Al3GaP4 in P-43m, Si(Ga) center by ML-r2SCAN with HSE06 band edges (remark: further charges may be stable) -> donor level (+1/0) above Ev 2.22 eV
MgCd4Te5 in I-4, Te(i) center by ML-r2SCAN+rVV10 with HSE06 band edges (remark: further charges may be stable) -> donor level (+1/0) above Ev 0.38 eV
MoTe2 in P63/mmc, I(Te) center by ML-HSE06 hybrid DFT (remark: further charges may be stable) -> donor level (+1/0) above Ev 0.97 eV
GeS2 in P-3m1, S(Ge) center by ML-HSE06 hybrid DFT (remark: further charges may be stable) -> donor level (+1/0) above Ev 0.42 eV
Ba2NpS6 in P42/nmc, S(i) center by ML-r2SCAN+rVV10 with HSE06 band edges (remark: further charges may be stable) -> donor level (+1/0) above Ev 0.44 eV
RbSmSe4 in P4/nbm, Rh on Rb's site by ML-DD-RSH-CAM (remark: further charges may be stable; 4f levels left out) -> donor level (+1/0) above Ev 0.58 eV
Ag2HgSnTe3S in Cm, La on Ag's site by ML-r2SCAN+rVV10 with HSE06 band edges (remark: further charges may be stable) -> donor level (+1/0) above Ev 0.51 eV
GaScN2 in Pmc21, N(Sc) center by ML-HSE06 hybrid DFT (remark: further charges may be stable) -> donor level (+1/0) above Ev 1.60 eV
GdInO3 in Pnma, interstitial O by ML-r2SCAN with HSE06 band edges (remark: further charges may be stable) -> donor level (+1/0) above Ev 0.74 eV
In7GeIrO8 in F-43m, S(O) center by ML-HSE06 hybrid DFT (remark: further charges may be stable) -> donor level (+1/0) above Ev 0.40 eV
CdS in F-43m, Cd(i) center by ML-r2SCAN+rVV10 with HSE06 band edges (remark: further charges may be stable) -> donor level (+1/0) above Ev 2.06 eV
YCuSe2 in C2/m, Mg(Y) center by ML-r2SCAN with HSE06 band edges (remark: further charges may be stable) -> donor level (+1/0) above Ev 0.01 eV